Machine-learning estimates, not calculations

formula, symmetry, case, functional, result
4H-SiC, -, N(i)^+2, ML-HSE06, kinetic barrier to long-range diffusion 2.48 eV
C, Fd-3m, "H_C with a neighbouring V_C in charge state +1, diamond-cubic", ML-HSE06, diffusion barrier 3.22 eV
Al2O3, R-3c, "As migration by the interstitial mechanism, corundum, charge +1", surrogate r2SCAN, long-range migration barrier 2.15 eV
BeO, P63mc, "Ga on interstitial sites in charge state +1, wurtzite", ML-r2SCAN, diffusion barrier 0.96 eV
SnO, P4/nmm, "migration of interstitial K, tetragonal, charge +1", estimated r2SCAN, migration barrier 0.53 eV